Estimated by a model fitted to DFT

According to surrogate HSE06 hybrid DFT, Lu on Zr's site next to N on O's site in monoclinic ZrO2 (space group P21/c) (remark: shallow levels aren't counted) has a charge-state transition level (4+/6+) referenced to the VBM of 0.34 eV.
At the ML-estimated HSE06 hybrid DFT level, the Sn–N complex (Sn_Hf–N_i) in monoclinic HfO2 (space group P21/c, monoclinic) (remark: shallow levels aren't counted) shows a charge-state transition level (2+/3+) referenced to the VBM of 1.19 eV.